Estimated by a model fitted to DFT

{"formula": "2H-MoS2", "sg": "P63/mmc", "case": "Na interstitial beside Si on the Mo site", "xc": "surrogate HSE06", "remark": "shallow levels aren't counted", "0/-1 level, VBM-referenced [eV]": 0.28}
{"formula": "wurtzite GaN", "case": "As on N's site next to interstitial Co", "xc": "ML-HSE06", "remark": "shallow levels aren't counted", "ε(+3/+2) above the valence band maximum [eV]": 0.44}
{"formula": "InGaZnO4", "sg": "P2/m", "case": "first-neighbour pair formed by the Te-on-O substitution and substitutional Sn on the Ga site, an ordered alloy", "xc": "estimated HSE06", "remark": "shallow levels aren't counted", "+3/+2 thermodynamic level (from VBM) [eV]": 0.65}
{"formula": "zinc-blende GaAs", "sg": "F-43m", "case": "molybdenum substituting for gallium paired with an oxygen interstitial", "xc": "ML-estimated HSE06", "remark": "shallow levels aren't counted", "ε(+2/+1) − E_V [eV]": 0.13}
{"formula": "wurtzite ZnO", "sg": "P63mc", "case": "single O interstitial and the Ge_Zn substitutional defect on neighbouring sites", "xc": "ML-HSE06", "remark": "shallow levels aren't counted", "(+1/0) level measured from the valence band maximum [eV]": 2.21}
{"formula": "monoclinic ZrO2", "case": "As on O's site next to interstitial O", "xc": "ML-HSE06", "remark": "shallow levels aren't counted", "ε(+5/+3) − E_V [eV]": 1.33}
{"formula": "HfZrO4", "sg": "Pc", "case": "C_Hf-Si_Zr complex, an ordered alloy", "xc": "ML-estimated HSE06", "remark": "shallow levels aren't counted", "thermodynamic +2/+1 level above the valence band [eV]": 0.83}
{"formula": "rutile SnO2", "case": "nearest-neighbour configuration of a single P atom replacing O and the N_O substitutional defect", "xc": "surrogate HSE06", "remark": "shallow levels aren't counted", "+5/+4 thermodynamic level (from VBM) [eV]": 0.44}
{"formula": "diamond cubic Si", "sg": "Fd-3m", "case": "Ag substituting for Si next to an Au atom occupying a Si site", "xc": "ML-HSE06", "remark": "shallow levels aren't counted", "transition level above valence band (+1/0) [eV]": 0.09}
{"formula": "wurtzite AlN", "sg": "P63mc", "case": "Li on Al's site next to interstitial vanadium (V, which isn't a vacancy)", "xc": "surrogate HSE", "remark": "shallow levels aren't counted", "trap level Et − Ev (0/+1) [eV]": 2.29}
{"formula": "α-Al2O3", "case": "substitutional I on the O site adjacent to Sn at a site normally held by Al", "xc": "ML-HSE06", "remark": "shallow levels aren't counted", "+3/+2 level relative to the VBM [eV]": 0.24}
{"formula": "ceria (CeO2)", "sg": "Fm-3m", "case": "F on O's site next to a vacancy of O", "xc": "estimated HSE06", "remark": "shallow levels aren't counted", "ε(+3/+2) referenced to the valence band edge [eV]": 2.75}
{"formula": "hexagonal La2O3", "sg": "P-3m1", "case": "nearest-neighbour pair of In at a site normally held by La and the Re_La substitutional defect", "xc": "ML-predicted HSE06", "remark": "shallow levels aren't counted", "transition level above valence band (+1/0) [eV]": 3.81}
{"formula": "zircon, ZrSiO4", "case": "As_O-Cl_i complex", "xc": "surrogate HSE06", "remark": "shallow levels aren't counted", "+1/0 ionization level above the VBM [eV]": 2.55}
{"formula": "monoclinic HfO2", "sg": "P21/c", "case": "Ba at a Hf site paired with Re at a Hf site", "xc": "ML-estimated HSE06", "remark": "shallow levels aren't counted", "thermodynamic charge transition level (+3/+2) from the valence band [eV]": 0.63}
{"formula": "diamond", "case": "nearest-neighbor pair of a Cr interstitial and Be on the C site", "xc": "ML-estimated HSE06", "remark": "shallow levels aren't counted", "position of the +2/+1 level above the VBM [eV]": 0.25}